A fitted model's guesses for possibly hypothetical materials (not simulated directly).

Ag2GeSeS2 (space group Cmc21), Sr replacing Ag (Sr_Ag) / an ML model of the study of a defect (r²SCAN, against HSE06's band edges) (remark: further charges may be stable) / ΔH_f of the defect at E_F = E_VBM + E_g/2 in its most favorable growth limit 0.9 eV
lithium tetrafluoroaurate (space group C2/c), Ne at an interstitial site (Ne_i), in the growth environment that most promotes this defect / ML-r²SCAN with HSE06 band edges (remark: further charges may be stable) / ΔH_f (E_F = E_VBM + E_g/2) 1.4 eV
KNdS2 (space group R-3m), Nd vacancy, in the growth that favours it most / ML-r²SCAN+rVV10 with HSE06 band edges (remark: further charges may be stable) / ΔH_f (E_F = E_VBM + E_g/2) 2.8 eV
Ba3GeO (space group Pnma), Ag on Ba's site / an ML model of the study of a defect (r²SCAN+rVV10, against HSE06's band edges) (remark: further charges may be stable) / ΔH_f of the defect at E_F = E_VBM + E_g/2 in its most favorable growth limit 1.1 eV
Cd2GeSiAs4 (space group I-4), Y on Cd's site, in the growth that favours it most / ML-r²SCAN+rVV10 with HSE06 band edges (remark: further charges may be stable) / ΔH_f (E_F = E_VBM + E_g/2) 1.7 eV
ordered CdSe0.5S0.5 (space group P21/m), As replacing Cd (As_Cd), in the growth environment that most promotes this defect / ML-r²SCAN+rVV10 with HSE06 band edges (remark: further charges may be stable) / ΔH_f (E_F = E_VBM + E_g/2) 0.8 eV
BaCuScTe2Se (space group Cmcm), N replacing Se (N_Se), in the growth environment that most promotes this defect / ML-r²SCAN+rVV10 with HSE06 band edges (remark: further charges may be stable) / ΔH_f (E_F = E_VBM + E_g/2) 2.0 eV
C10H12ClNO (space group P-1), Cl-on-O antisite (Cl_O), in the growth environment that most promotes this defect / ML-r²SCAN with HSE06 band edges (remark: further charges may be stable) / ΔH_f (E_F = E_VBM + E_g/2) 1.8 eV
CdBeSe2 (space group Cc), Se-on-Cd antisite (Se_Cd), in the growth environment that most promotes this defect / ML-r²SCAN+rVV10 with HSE06 band edges (remark: further charges may be stable) / ΔH_f (E_F = E_VBM + E_g/2) 1.5 eV
Ca5Ga6Se14 (space group Cmc21), interstitial Se, in the growth that favours it most / ML-r²SCAN with HSE06 band edges (remark: further charges may be stable) / ΔH_f (E_F = E_VBM + E_g/2) 0.9 eV
yttrium orthotantalate (space group P2/c), Cl replacing O (Cl_O), in the growth environment that most promotes this defect / ML-r²SCAN with HSE06 band edges (remark: further charges may be stable) / ΔH_f (E_F = E_VBM + E_g/2) 1.0 eV
RbK2Ho(PO4)2 (space group P-3m1), Rb vacancy, in the growth that favours it most / ML-r²SCAN with HSE06 band edges (remark: further charges may be stable) / ΔH_f (E_F = E_VBM + E_g/2) -0.8 eV
Zn2Bi4Te4S3O24 (space group C2/c), vacancy on the O sublattice (V_O), in the growth environment that most promotes this defect / ML-r²SCAN with HSE06 band edges (remark: further charges may be stable) / ΔH_f (E_F = E_VBM + E_g/2) 1.4 eV
BaGeP2 (space group P-1), interstitial Ge (Ge_i), in the growth environment that most promotes this defect / ML-r²SCAN with HSE06 band edges (remark: further charges may be stable) / ΔH_f (E_F = E_VBM + E_g/2) 1.8 eV
CaMgBe6N6 (space group P-3m1), Cl at an interstitial site (Cl_i) / an ML model of the study of a defect (r²SCAN, against HSE06's band edges) (remark: further charges may be stable) / ΔH_f of the defect at E_F = E_VBM + E_g/2 in its most favorable growth limit 8.0 eV
ordered Ba0.25Ca0.75F2 (space group Pm-3m), interstitial Ba (Ba_i), in the growth environment that most promotes this defect / ML-r²SCAN with HSE06 band edges (remark: further charges may be stable) / ΔH_f (E_F = E_VBM + E_g/2) -0.2 eV
Sn3WO6 (space group C2/c), H at an interstitial site (H_i) / an ML model of the study of a defect (r²SCAN+rVV10, against HSE06's band edges, with one trapped carrier's self-interaction removed) (remark: further charges may be stable) / ΔH_f of the defect at E_F = E_VBM + E_g/2 in its most favorable growth limit 0.8 eV
Y3TaO7 (space group C2221), Ru on Y's site, in the growth that favours it most / ML-r²SCAN with HSE06 band edges (remark: further charges may be stable) / ΔH_f (E_F = E_VBM + E_g/2) 1.6 eV
CaPbV2O8 (space group Pnnm), Pm on Pb's site, in the growth that favours it most / ML-r²SCAN with HSE06 band edges (remark: further charges may be stable) / ΔH_f (E_F = E_VBM + E_g/2) 1.6 eV
MnGa2TeS3 (space group P1), interstitial S (S_i), in the growth environment that most promotes this defect / ML-r²SCAN+rVV10 with HSE06 band edges (remark: further charges may be stable) / ΔH_f (E_F = E_VBM + E_g/2) 1.7 eV
CsKNaBP2 (space group P4/nmm), Pm replacing K (Pm_K), in the growth environment that most promotes this defect / ML-r²SCAN+rVV10 with HSE06 band edges (remark: further charges may be stable) / ΔH_f (E_F = E_VBM + E_g/2) 2.3 eV
C6H8AgBrN2 (space group P21/c), Se on Br's site, in the growth that favours it most / ML-r²SCAN with HSE06 band edges (remark: further charges may be stable) / ΔH_f (E_F = E_VBM + E_g/2) 1.0 eV
Sr7W4O19 (space group C2/m), Ti replacing W (Ti_W) / an ML model of the study of a defect (r²SCAN, against HSE06's band edges) (remark: further charges may be stable) / ΔH_f of the defect at E_F = E_VBM + E_g/2 in its most favorable growth limit 0.7 eV
SrTe (space group Fm-3m), Li on Sr's site, in the growth that favours it most / ML-r²SCAN+rVV10 with HSE06 band edges (remark: further charges may be stable) / ΔH_f (E_F = E_VBM + E_g/2) 0.3 eV
ordered Mg0.75Cd0.25Te (space group P-4m2), Tm replacing Cd (Tm_Cd), in the growth environment that most promotes this defect / ML-r²SCAN+rVV10 with HSE06 band edges (remark: further charges may be stable) / ΔH_f (E_F = E_VBM + E_g/2) 0.9 eV
ordered Mg0.5Hg0.5Se (space group P1), N replacing Se (N_Se), in the growth environment that most promotes this defect / ML-r²SCAN+rVV10 with HSE06 band edges (remark: further charges may be stable) / ΔH_f (E_F = E_VBM + E_g/2) 3.3 eV
Be2SeO (space group P3m1), O on Be's site, in the growth that favours it most / ML-r²SCAN with HSE06 band edges (remark: further charges may be stable) / ΔH_f (E_F = E_VBM + E_g/2) 3.9 eV
ordered RbS0.75Se0.25 (space group P2/m), vacancy on the Rb sublattice (V_Rb) / an ML model of the study of a defect (r²SCAN+rVV10, against HSE06's band edges) (remark: further charges may be stable) / ΔH_f of the defect at E_F = E_VBM + E_g/2 in its most favorable growth limit 0.5 eV
ordered Hg0.5Cd0.5P2 (space group Pc), Hg-on-Cd antisite (Hg_Cd), in the growth environment that most promotes this defect / ML-r²SCAN with HSE06 band edges (remark: further charges may be stable) / ΔH_f (E_F = E_VBM + E_g/2) 0.0 eV
normal spinel magnesium thioindate, Al replacing Mg (Al_Mg), in the growth environment that most promotes this defect / ML-r²SCAN with HSE06 band edges (remark: further charges may be stable) / ΔH_f (E_F = E_VBM + E_g/2) -0.5 eV
tetraphosphorus nonaoxide (space group R-3c), P-on-O antisite (P_O), in the growth environment that most promotes this defect / ML-r²SCAN with HSE06 band edges (remark: further charges may be stable) / ΔH_f (E_F = E_VBM + E_g/2) 3.3 eV
Tl2Cu2PuS4 (space group C2/m), Pu on S's site, in the growth that favours it most / ML-r²SCAN with HSE06 band edges (remark: further charges may be stable) / ΔH_f (E_F = E_VBM + E_g/2) 3.2 eV